| crystal | space group | theory | electron band mass [mₑ] |
|---|---|---|---|
| NaAg3Th2O6 | P1 | ML-r²SCAN | 0.78 |